Estimates for ideal, clean interfaces

Within ML-predicted r2SCAN+rVV10, SrMoO4(001) with a Nb(110) overlayer (remark: this method failed a lab check: a work of adhesion's change between two substrates) is found to have a work of interfacial separation per unit area of 1.9 J m-2.